To the reader: each result here is what a machine-learned model estimates the named functional would give, not a calculation or measurement. Some random noise has been added.

Result for a single Au atom replacing Si directly beside one Zn atom in place of a host Ge atom in SiGe, ordered as zinc blende (the real alloy is random), estimated HSE06 level, defect-pair binding energy (all species neutral, positive for attraction): 0.9 eV.
Evaluating the total binding energy (energy released on assembling the neutral cluster from isolated neutral defects) for a vacant site bordered by one Be and two Bi in substitutional positions in germanium with estimated HSE06 gives about 4.27 eV.
We report the estimated HSE06 interstitial-to-cluster binding energy for the Cu interstitial added to a single BeV defect in Ge (remark: all defects neutral) as 2.5 eV.
Here the interstitial-to-cluster binding energy for the defect in Si made by adding the Ni interstitial to a vacancy whose nearest neighbours include one Se (remark: all defects neutral) is given by estimated HSE06 as 3.5 eV.
In the estimated HSE06 description of one Mo atom in an interstitial position attached to the vacancy-centred Sb3V cluster in silicon (remark: all defects neutral), the stepwise interstitial binding energy is about 2.20 eV.
